Values estimated by a neural network for materials that may not exist (not calculations).

ML-r²SCAN+rVV10 with HSE06 band edges run on TiN(001) in contact with rock salt-type KBr(110) finished: electron barrier = 1.32 eV
ML-r2SCAN run on HfZr₂O₆ (Pbca, orthorhombic), C_O defect (remark: further charges may be stable) finished: transition level above valence band (+1/0) = 2.97 eV
ML-HSE06 run on Bi2In4O9 (Pbam) (remark: without LO-TO splitting) finished: top optical phonon = 736 cm-1
ML-r²SCAN+U run on Mg₂Ge₃O₈ (P6₃mc, hexagonal) finished: hole mass = 7.7 m_e
ML-r²SCAN+rVV10 run on Ga₃AsSeS₂ (P1̄, triclinic) finished: bulk modulus = 42.1 GPa
ML-r²SCAN+rVV10 run on C4H7LiO2 (P21/c), (100) surface finished: surface energy = 0.12 J/m2
ML-r2SCAN run on VCoCuAl (F4̄3m, cubic), (210) face finished: surface energy = 2.45 J/m2
ML-r²SCAN with HSE06 band edges run on CuGaSeS (I2₁2₁2₁, orthorhombic), V_Se defect, in the growth environment that most promotes this defect (remark: further charges may be stable) finished: formation energy with Fermi level in mid gap = 1.76 eV
ML-r²SCAN+rVV10 run on Tl₂BeF₄(001) on top of BaNiO₃(101̄0) (remark: this method failed a lab check) finished: work of separation = 0.63 J/m²
ML-r2SCAN run on Ca₅Si₃O₁₁ (P1̄, triclinic), V_O⁰ defect, at the O-rich extreme finished: defect formation energy = 5.86 eV
ML-r²SCAN+rVV10 with HSE06 band edges run on B₆P(101̄1)/BeS(110) finished: valence offset (film less substrate) = 1.05 eV
ML-r2SCAN run on Sr₂CdUO₆ (P2₁/c, monoclinic), (010) face, from the bulk band edges finished: ionization energy = 6.05 eV
ML-r2SCAN run on SrCa₂B₆O₁₁F₂ (P3m1, trigonal), (101̄0) face finished: ionization energy = 6.33 eV
ML-r2SCAN run on Nd₂CaMnO₆ (P2₁/c, monoclinic), temp. 300 K finished: isotopically pure lattice thermal conductivity = 4.2 W/(m K)
ML-HSE06+SOC run on junction between AlAsSb (18.75% Sb) and In₀.₂₅Al₀.₇₅As₀.₆₂₅Sb₀.₃₇₅ (substrate: InAs₀.₆₂₅P₀.₃₇₅(001)) (remark: this method failed a lab check) finished: hole barrier from the first layer into the second = -0.15 eV
ML-HSE06+SOC run on junction between SiGe (50% Ge) and SiSn (6.25% Sn) (substrate: Ge(110)) (remark: this method failed a lab check) finished: hole barrier from the first layer into the second = 0.17 eV
ML-r²SCAN+rVV10 with HSE06 band edges run on Fm-3m LiI(100) on Fd-3m Ge(100) finished: valence offset (film less substrate) = -2.35 eV
ML-r2SCAN run on KGaSe₃ (P1, triclinic), (010) face, from the bulk band edges finished: ionization energy = 4.92 eV
ML-r²SCAN+rVV10 run on CuAsF5 (C2/c) (remark: without LO-TO splitting) finished: top optical phonon = 640 cm-1
ML-r2SCAN run on ZnSiTeO₆ (P312, trigonal) finished: electronic permittivity = 3.69
ML-r2SCAN run on amorphous Cr80Ba14Y6 oxynitride with 60% N (remark: a learned potential made the glass) finished: static dielectric constant = 18.0
an ML model of the study of adsorption in HSE06+D4 (starting from r²SCAN's structures) run on CaTaSnAu₃ (P4/nmm, tetragonal), (112) face finished: adsorption energy of H by HSE06+D4 = -0.72 eV
ML-r²SCAN+rVV10 with HSE06 band edges run on NbS₂/1L-ZrSe₃ junction (remark: this method failed a lab check) finished: electron barrier = 1.13 eV
ML-r2SCAN run on In₄ScN₅ (I4̄, tetragonal) finished: energy of formation = -0.41 eV/atom
ML-r²SCAN+rVV10 run on CuZn₂GaTe₄ (I4̄2m, tetragonal), temp. 300 K finished: isotopically pure lattice thermal conductivity = 12.8 W/(m K)
ML-HSE06 run on CH₅B₉Cl₅Cs (P4/nmm, tetragonal), (101) face, from the bulk band edges finished: ionization energy = 7.46 eV
ML-RPBE run on Ba₃PtAs (P2₁/c, monoclinic), (100) face finished: adsorption energy of H by RPBE = -0.45 eV
ML-r2SCAN run on W₂Si (P6̄2m, hexagonal) finished: phonon-limited resistivity at 300 K = 67 μΩ cm
ML-r²SCAN+rVV10 with HSE06 band edges run on Au(110)/1L-α-In₂Se₃ (octahedral In down) junction (remark: this method failed a lab check) finished: electron barrier = -0.49 eV
ML-r2SCAN run on RhPdCuSn (P3̄m1, trigonal) finished: plasma frequency = 5.66 eV
ML-r2SCAN run on Hf9CrGe7 (Pbam) finished: plasma frequency = 1.99 eV
ML-r²SCAN+rVV10 with HSE06 band edges run on PtP₂(110)/cubic LaAlO₃(100), coincidence cell 3 finished: valence offset (film less substrate) = 2.44 eV